# Learned estimates of DFT results for real and hypothetical materials (not calculations)

CoNiF5 [Immm] by ML-r2SCAN+U → effective mass of electrons 16.4 m₀
NF5 [P21] by ML-r2SCAN+rVV10 → effective mass of electrons 1.60 m₀
Ge$_{2}$SeS$_{3}$ [Pmn2$_{1}$, no. 31] by ML-r2SCAN+rVV10 → effective mass of electrons 0.39 m₀
cesium manganese aluminum oxide (CsMnAlO$_{4}$) [P2/m, no. 10] by ML-r2SCAN+U → effective mass of electrons 3.3 m₀
rubidium manganese bromide (Rb$_{3}$MnBr$_{7}$) [P4/mbm, no. 127] by ML-r2SCAN+U+rVV10 → effective mass of electrons 2.8 m₀
Na3ScCr2O6 [C2/m] by ML-r2SCAN+U → effective mass of electrons 4.8 m₀
InMg$_{2}$SbN$_{4}$ [Pmn2$_{1}$, no. 31] by ML-r²SCAN → effective mass of electrons 0.191 m₀
C$_{24}$H$_{32}$N$_{6}$O$_{2}$S$_{4}$ [P$\bar{1}$, no. 2] by ML-r2SCAN+rVV10 → effective mass of electrons 5.2 m₀
BaSrNiWO6 [P4/nmm] by ML-r2SCAN+U → effective mass of electrons 2.41 m₀
SnCs$_{2}$Br$_{4}$Cl$_{2}$ [C2/m, no. 12] by ML-r2SCAN+rVV10 → effective mass of electrons 0.61 m₀
GaGe3N5 [P63/mmc] by ML-r²SCAN → effective mass of electrons 0.260 m₀
AgLaSrTeS$_{2}$ [P$\bar{1}$, no. 2] by ML-r2SCAN+rVV10 → effective mass of electrons 0.86 m₀
zinc scandium rhodium oxide (ZnScRhO$_{4}$) [Imma, no. 74] by ML-r²SCAN → effective mass of electrons 0.63 m₀
BaAu2O4 [P21/m] by ML-r²SCAN → effective mass of electrons 2.11 m₀
NaSi3BO8 [P21] by ML-r2SCAN+rVV10 → effective mass of electrons 0.52 m₀
In$_{3}$PS$_{3}$ [P3m1, no. 156] by ML-r2SCAN+rVV10 → effective mass of electrons 0.196 m₀